Machine-learning estimates, not calculations

ScB$_{12}$ (110)/BaSnO$_3$ (110)
functional: ML-r2SCAN+rVV10
remark: this method failed a lab check: work of separation
work of separation (WoS): 3.2 J m-2

LaTe (100)/IrO$_2$ (110)
functional: ML-r2SCAN+rVV10
work of separation (WoS): 3.7 J m-2

VH$_2$ (111)/rhombohedral Ga$_2$O$_3$ (01-12)
functional: ML-r2SCAN+rVV10
remark: this method failed a lab check: work of separation
work of separation (WoS): 1.6 J m-2

Cu$_3$Au (111)/PbF$_2$ (110) stack
functional: ML-r2SCAN+rVV10
remark: this method failed a lab check: a work of adhesion's change between two substrates
interfacial cleavage energy: 0.5 J m-2

P-3m1 TiTe2(0001) on C2/m Y2Si2O7(110)
functional: ML-r2SCAN+rVV10
remark: this method failed a lab check: work of separation
work of separation (WoS): 0.4 J m-2

Cmcm ZrGe2(010) on I41/a BaMoO4(112)
functional: ML-r2SCAN+rVV10
remark: this method failed a lab check: work of separation
work of separation (WoS): 1.4 J m-2

SrO (100)/monoclinic HfZrO$_4$ (001) [ferroelectric hafnia (100)]
functional: ML-r2SCAN+rVV10
work of separation (WoS): 1.4 J m-2

Ir$_3$Ge$_7$ (100)/Mg (0001)
functional: ML-r2SCAN+rVV10
work of separation (WoS): 1.9 J m-2

Pm-3m TmMg(100) on Pm-3m Ni3Si(100)
functional: ML-r2SCAN+rVV10
work of separation (WoS): 3.9 J m-2

NiSi$_2$ (111)/NaTmS$_2$ (0001)
functional: ML-r2SCAN+rVV10
remark: this method failed a lab check: work of separation
work of separation (WoS): 0.7 J m-2

CuZn(110) on Mo-ended Mo3Si(110) (A15 structure)
functional: ML-r2SCAN+rVV10
remark: this method has passed no lab check, and failed one on pairs that react
interfacial cleavage energy: 4.1 J m-2

Cu$_3$Al (001)/Hf (10-10)
functional: ML-r2SCAN+rVV10
work of separation (WoS): 3.5 J m-2